Estimates, from a fitted model

For each compound: ML-estimated static dielectric constant; ML-estimated fundamental band gap [eV]; ML-estimated Debye characteristic temperature [K]
CuMn0.5Ge0.5O2 10.0 2.00 349
GeH7Cl3O4 4.84 5.94 259
Ba2.97Sr0.03CaNb2O9 44.1 3.75 440
CsGeIO6 7.1 3.92 280
Ho2Se3 15.3 2.01 228
Na2LiVO4 7.1 3.72 452
Cd5B3BrO9 10.4 3.30 328
SrCu2O2Cl2 7.6 1.78 261
Sr0.22Mg0.78O 11.3 6.14 667
KNaS4 7.6 2.43 232
BaTiNbBO7 37.8 3.23 438
Ca4Yb0.3Gd0.7B3O10 10.2 4.78 496
ScSnN3 24.4 1.90 581
Mg2Gd2O5 (space group P-1, triclinic) 18.3 5.81 479
NaMgVO4 8.0 3.49 550
Er3P2As5 20.1 0.56 277
Y2Os5O13 20.3 0.18 398
Ba2Cu(AsO4)2 7.9 2.88 298
BaO2PSb 14.0 1.73 256
ScPtF7 5.4 3.58 265
Eu2H16Se3O20 6.2 3.55 305
Ba2Mg0.95Zn0.05WS6 (space group Fm-3m, cubic) 16.4 1.60 272
Tl3PS3 24.2 2.02 121
CeV0.95In0.05O4 12.8 1.89 400
CsPW2O8 16.1 2.23 297
Er5Br7.92I0.08 9.1 0.95 169
CaIn2SiO3N2 12.0 3.03 430
Tb12TiO20 (space group I23, cubic) 17.3 4.45 414
Ba3Tm2O5H2 17.3 3.75 309
TiTaInO6 36.9 3.53 517
GdYO3 (space group P63cm, hexagonal) 14.1 5.34 427
Ca3Ge2O7 10.8 5.19 410